Learned estimates of DFT results:

At the ML model of the study of adsorption in HSE06 (starting from r²SCAN's structures) level, a B48Co7K2La9Zn2(011) slab in P1, #1 shows an Ead of H using HSE06 of -1.03 eV.
At the ML-r²SCAN with HSE06's shift level, glassy In–Te–Se (31 at.% In, 28 at.% Te and 41 at.% Se) (remark: a learned potential made the glass; this method failed a lab check) shows a predicted optical band gap Eg from the Tauc plot of 1.00 eV.